Estimated by a model fitted to DFT

| formula | theory | remark | work of separation [J/m²] |
|---|---|---|---|
| PtP2(100) on PrOI(001) | surrogate r²SCAN+rVV10 | - | 0.4 |
| hexagonal NbN(10-10) on Ag2SeO4(011) | surrogate r²SCAN+rVV10 | this method failed a lab check: work of separation | 0.86 |
| ZrPtGe(101) on TbAs(100) | surrogate r²SCAN+rVV10 | - | 1.84 |
| I4mm BaSrTi2O6(110) [perovskite (100)] on P-42m AgIn5Se8(001) | surrogate r²SCAN+rVV10 | - | 0.63 |
| CoAl(110) deposited on LaPO4(001) (monazite structure) | surrogate r²SCAN+rVV10 | this method failed a lab check: a work of adhesion's change between two substrates | 0.94 |
| I4/mmm Ba2ZrS4(001) on R-3m SrZrN2(10-14) | surrogate r²SCAN+rVV10 | - | 0.62 |
| FeSe2(001) on ScAlN2(100) [wurtzite (11-20)] | surrogate r²SCAN+rVV10 | - | 1.81 |
| CoSi(100) on Ti3AlC(100) | surrogate r²SCAN+rVV10 | - | 4.25 |
| Sr(111) deposited on TaB(111) (CrB structure) | surrogate r²SCAN+rVV10 | this method has passed no lab check, and failed one on pairs that react | 2.07 |
| Pd3Sn(110) on PtGe(001) | surrogate r²SCAN+rVV10 | - | 2.82 |
| Ta3Al2C(110) on Ba3MgNb2O9(11-20) | surrogate r²SCAN+rVV10 | this method failed a lab check: work of separation | 2.24 |
| HoAuSn(110) on La2O2S(01-11) | surrogate r²SCAN+rVV10 | - | 1.21 |
| Na(100) on Y2Si2O7(110) | surrogate r²SCAN+rVV10 | this method failed a lab check: work of separation | 0.5 |
| P63/mcm Hf5Si3(10-10) on Im-3m Ta(110) | surrogate r²SCAN+rVV10 | - | 4.39 |
| LaRh2(100) on V(100) | surrogate r²SCAN+rVV10 | - | 4.41 |
| I4/mmm NbPd3(101) on P63/mmc Zn(0001) | surrogate r²SCAN+rVV10 | - | 3.21 |